## TlZnVBr6 (P312)
ML-r²SCAN+U+rVV10 results
E(VB) − E(VB−1) in the spin channel of the valence-band maximum: 0.096 eV